# Neural-network predictions for possibly hypothetical materials

compound & theory & remark & work of separation [J/m²] \\
\hline
I4/mmm Ba3In2O6(001) on P3121 Se(10-10) & ML-r²SCAN+rVV10 & this method failed a lab check & 0.47 \\
GeSb₂Te₄(0001) grown on GaAs(111)B, fit 3 & ML-r²SCAN+rVV10 & this method failed a lab check & 0.42 \\
Fm-3m PbTe(100) on P213 OsSi(110) & ML-r²SCAN+rVV10 & this method failed a lab check & 1.52 \\
VNi₃(112) grown on Cu₂SnTe₃(010) & ML-r²SCAN+rVV10 & this method failed a lab check & 1.99 \\
F-43m BAs(110) on P-3c1 Mg4Ta2O9(0001) & ML-r²SCAN+rVV10 & this method failed a lab check & 0.38 \\
WC(112̄0) grown on ZnSe(110) & ML-r²SCAN+rVV10 & this method failed a lab check & 1.75 \\
I-42d CuPN2(101) on Pm-3m BaMoO3(100) & ML-r²SCAN+rVV10 & this method failed a lab check & 2.28 \\
I41/amd ThCl4(001) on F-43m InP(110) & ML-r²SCAN+rVV10 & this method failed a lab check & 0.35 \\
HoTl(100) grown on NiSi(011) & ML-r²SCAN+rVV10 & this method failed a lab check & 3.58 \\
monoclinic MoO₂(101̄) grown on BiCuS₂(001) & ML-r²SCAN+rVV10 & this method failed a lab check & 0.60 \\
Ba₃SiO₅(112) grown on SnO₂(100), fit 2 & ML-r²SCAN+rVV10 & this method failed a lab check & 0.76 \\
Co₂FeSi(110) grown on IrGe(001) & ML-r²SCAN+rVV10 & this method failed a lab check & 3.15 \\
Ag₂BaSnSe₄(010) grown on GaAs(111)A, fit 2 & ML-r²SCAN+rVV10 & this method failed a lab check & 0.86 \\
Ge(100) grown on CuGaS₂(101) & ML-r²SCAN+rVV10 & this method failed a lab check & 1.08 \\
C2/c Nb2O5(100) on Fm-3m SrCl2(111) & ML-r²SCAN+rVV10 & this method failed a lab check & 0.50 \\
CdF₂(111) grown on BaSnO₃(100) & ML-r²SCAN+rVV10 & this method failed a lab check & 1.10 \\
AgAlO₂(101̄0) grown on ZrOS(110) & ML-r²SCAN+rVV10 & this method failed a lab check & 1.00 \\
InN(112̄0) grown on Te(101̄0) & ML-r²SCAN+rVV10 & this method failed a lab check & 0.87 \\
Mg₂NF(001) grown on KAlF₄(001) & ML-r²SCAN+rVV10 & this method failed a lab check & 0.25 \\
Sc₂S₃(001) grown on SrBi₂O₄(100) & ML-r²SCAN+rVV10 & this method failed a lab check & 0.59 \\
P21/m PbTi3O7(101) on Fm-3m TiN(100) & ML-r²SCAN+rVV10 & this method failed a lab check & 1.38 \\
I4/m Ti5Se4(110) on P63/mmc MnTe(0001) & ML-r²SCAN+rVV10 & this method failed a lab check & 0.49 \\
LaOF(001) grown on TaN(101̄0) [P6̄m2], fit 2 & ML-r²SCAN+rVV10 & this method failed a lab check & 1.22 \\
Si₂N₂O(100) grown on BaSrTi₂O₆(110) [perovskite (100)] & ML-r²SCAN+rVV10 & this method failed a lab check & 2.09 \\